Rough figures, taken from calculations and perturbed at random

Compound & Space group & System & Functional & Result \\
\hline
cubic Y2O3 & - & nearest-neighbour pair of the Zr_Y substitutional defect and a vacancy left by a missing O atom & approximate HSE06 & energy lowering upon pairing, Zr_Y(0) + v_O(0) → Zr_Y–v_O(0) 0.11 eV \\
SrTiO3 & - & Be on interstitial sites in charge state +2, tetragonal & approximate r2SCAN & migration enthalpy (in all three dimensions) 1.48 eV \\
wurtzite BeO & - & V_Be-V_O complex & approximate HSE06 & binding energy (positive if they attract) (v_Be(-2) + v_O(+1) → v_Be–v_O(-1)) 2.24 eV \\
MgO & Fm-3m & nearest-neighbour configuration of a single Li atom replacing Mg and Li occupying one Mg site & approximate HSE06 & transition level above valence band (-1/-2) 0.56 eV \\
silicon & - & Zn on Si's site next to interstitial F & approximate HSE06 & binding energy with pair and constituents neutral 2.07 eV \\
crystalline InGaZnO4, with Ga and Zn ordered in rows & - & nearest-neighbour configuration of a single O interstitial and substitutional Mg on the Zn site & approximate HSE06 & location of ε(+1/0) above the valence band edge 0.72 eV \\
HfZrO4 & Pc & La_Zr-V_O complex, an ordered alloy & approximate HSE06 & transition level above valence band (0/-1) 4.94 eV \\
α-Al2O3 & R-3c & Y_Al-V_O complex & approximate HSE06 & position of the +1/0 level above the VBM 4.74 eV \\